Rough figures, taken from calculations and perturbed at random

Task: estimate the approximate HSE06 result for the first-neighbour pair formed by the O interstitial and F occupying one O site in α-Al2O3 (remark: F_O–O_i(0) has rearranged away from the named sites).
Answer: neutral complex dissociation energy 5.31 eV

Q: What does approximate HSE06 give for the Mg_B-V_N complex in bulk hexagonal BN?
A: The binding energy (Fermi level at mid-gap) is 4.64 eV.

Task: estimate the approximate HSE06 result for the N_O-H_i complex in m-ZrO2 (remark: N_O–H_i(+5) may not be converged).
Answer: defect-pair binding energy for N_O(+4) + H_i(+1) → N_O–H_i(+5) -0.33 eV

Task: estimate the approximate HSE06 result for the V_S defect and a vacant W site side by side in 2H-WS2 (remark: a lower state of v_S–v_W(-1) may be missing).
Answer: energy lowering upon pairing, v_S(0) + v_W(-1) → v_S–v_W(-1) 1.92 eV

Q: What does approximate HSE06 give for Nb at a site normally held by Hf paired with an extra N atom between lattice sites at nearest-neighbour distance in monoclinic HfO2 (remark: Nb_Hf–N_i can rearrange into a lower defect; N_i can rearrange into a lower defect)?
A: The reaction energy gain for Nb_Hf(+1) + N_i(-1) → Nb_Hf–N_i(0) is 0.99 eV.

Task: estimate the approximate HSE06 result for a complex of aluminum at a gallium site and a fluorine atom at an interstitial site in crystalline InGaZnO4, with Ga and Zn ordered in rows (remark: Al_Ga–F_i can rearrange into a lower defect; F_i can rearrange into a lower defect).
Answer: binding energy (positive if they attract) (Fermi level at the conduction band's bottom) -0.1 eV

Q: What does approximate HSE06 give for Al on the Ga sublattice and a vacancy left by a missing N atom side by side in wurtzite GaN?
A: The binding energy (positive if they attract) (Fermi level at the valence band's top) is -0.29 eV.

Q: What does approximate HSE06 give for a single O atom replacing N directly beside C substituting for N in orthorhombic Si2N2O (remark: C_N–O_N(0) has rearranged away from the named sites)?
A: The binding energy (positive if they attract) (between neutral defects) is 3.06 eV.

Task: estimate the approximate HSE06 result for In on Ga's site next to Mg on Ga's site in cubic GaAs.
Answer: fixed-charge binding energy (q = -1) 0.08 eV

Task: estimate the approximate HSE06 result for Ga on Ge's site next to N on O's site in rutile GeO2 (remark: Ga_Ge–N_O(+3) has rearranged away from the named sites; the host may rearrange around N_O(+4)).
Answer: fixed-charge binding energy (q = +3) 2.6 eV

Q: What does approximate HSE06 give for a N_S substitution paired with a missing S atom in 2H-MoS2?
A: The binding energy (positive if they attract) (Fermi level at the valence band's top) is 1.35 eV.

Q: What does approximate HSE06 give for a nearest-neighbor pair of interstitial hydrogen and niobium substituting for titanium in rutile TiO2 (P42/mnm) (remark: sensitive to the host's soft mode)?
A: The energy lowering upon pairing, Nb_Ti(0) + H_i(0) → Nb_Ti–H_i(0) is 0.14 eV.

Task: estimate the approximate HSE06 result for the nearest-neighbour pair of an interstitial F atom and a vacant Ge site in zinc-blende SiGe (an ordered alloy) (remark: v_Ge–F_i can rearrange into a lower defect; v_Ge(0) can rearrange into a lower defect; F_i can rearrange into a lower defect).
Answer: association energy for v_Ge(0) + F_i(-1) → v_Ge–F_i(-1) 2.95 eV

Q: What does approximate HSE06 give for the Hf_Si-Mg_Si complex in quartz (SiO2) (P3221)?
A: The binding energy for E_F pinned at the conduction band's bottom is 0.01 eV.

Q: What does approximate HSE06 give for substitutional Hf on the Al sublattice paired with substitutional Hf on the Al sublattice in wurtzite AlN?
A: The binding energy of the -1 complex is 2.01 eV.

Q: What does approximate HSE06 give for a complex of substitutional B on the C sublattice and a V_C vacancy in cubic diamond (C) (remark: B_C–v_C(-3) may not be converged)?
A: The binding energy evaluated at the conduction band's bottom is -0.8 eV.

Q: What does approximate HSE06 give for the nearest-neighbour configuration of N at a site normally held by O and substitutional Si on the In site in bixbyite In2O3 (Ia-3)?
A: The binding energy (Fermi level at the conduction band's bottom) is 0.42 eV.

Task: estimate the approximate HSE06 result for substitutional P on the Si site next to La substituting for Hf in hafnon, HfSiO4 (remark: La_Hf–P_Si(-4) has rearranged away from the named sites; some electrons of La_Hf–P_Si(-4) may be the host's own; La_Hf–P_Si(-4) may not be converged; some electrons of P_Si(-3) may be the host's own).
Answer: fixed-charge binding energy for La_Hf(-1) + P_Si(-3) → La_Hf–P_Si(-4) -0.81 eV

Task: estimate the approximate HSE06 result for N replacing an O atom paired with Si at an Y site in cubic Y2O3 (Ia-3) (remark: some electrons of Si_Y(-2) may be the host's own).
Answer: Fermi-level-dependent binding energy at the conduction band's bottom 0.36 eV

Task: estimate the approximate HSE06 result for the N interstitial in the first coordination shell of a single Se atom replacing Si in diamond cubic Si (Fd-3m).
Answer: E_B (neutral) 1.22 eV

Q: What does approximate HSE06 give for a nearest-neighbor pair of a hydrogen atom at an interstitial site and a vacant oxygen site in zircon-type ZrSiO4?
A: The binding energy of the complex formed via v_O(0) + H_i(-1) → v_O–H_i(-1) is 0.4 eV.

Q: What does approximate HSE06 give for N on C's site next to Si on C's site in 4H-SiC?
A: The E_B (neutral) is -0.27 eV.

Q: What does approximate HSE06 give for a vacancy on the gallium site beside sulfur replacing a phosphorus atom in zinc-blende GaP (F-43m) (remark: v_Ga can rearrange into a lower defect)?
A: The pair binding energy at total charge 0 is 1.36 eV.

Q: What does approximate HSE06 give for a vacancy left by a missing Zn atom with Ag at a site normally held by Zn as its nearest neighbour in zinc-blende ZnS (remark: the host may rearrange around Ag_Zn–v_Zn(0); Ag_Zn–v_Zn can rearrange into a lower defect)?
A: The neutral binding energy is 0.64 eV.

Q: What does approximate HSE06 give for substitutional zinc on the gallium sublattice next to a H_i interstitial in β-Ga2O3?
A: The E_B (neutral) is 3.82 eV.

Q: What does approximate HSE06 give for H at an interstitial site and a vacancy left by a missing Si atom side by side in β-Si3N4 (remark: the host may rearrange around v_Si–H_i(-1); v_Si can rearrange into a lower defect)?
A: The energy released by the reaction v_Si(-2) + H_i(+1) → v_Si–H_i(-1) is 3.43 eV.

Task: estimate the approximate HSE06 result for N substituting for O next to Na substituting for Sn in alpha-SnO.
Answer: pair binding energy at total charge -2 -0.74 eV

Task: estimate the approximate HSE06 result for N on O's site next to Na on Zn's site in wurtzite ZnO (P63mc) (remark: a level of Na_Zn may be missing).
Answer: energy released by the reaction N_O(0) + Na_Zn(-1) → N_O–Na_Zn(-1) 0.14 eV

Q: What does approximate HSE06 give for the nearest-neighbour configuration of the S-on-Ge substitution and an empty Ge lattice site in germanium?
A: The reaction energy gain for S_Ge(+1) + v_Ge(-1) → S_Ge–v_Ge(0) is 2.02 eV.

Task: estimate the approximate HSE06 result for indium on the cadmium site beside substitutional arsenic on the tellurium sublattice in zinc-blende CdTe.
Answer: binding energy evaluated at mid-gap 0.56 eV

Q: What does approximate HSE06 give for a complex of Sr at a La site and Sr substituting for La in rhombohedral LaAlO3 (R-3c)?
A: The pair binding energy at total charge -2 is -0.6 eV.

Task: estimate the approximate HSE06 result for Ga at a site normally held by Sn directly beside Ta at a site normally held by Sn in rutile SnO2.
Answer: fixed-charge binding energy for Ga_Sn(0) + Ta_Sn(+1) → Ga_Sn–Ta_Sn(+1) -0.11 eV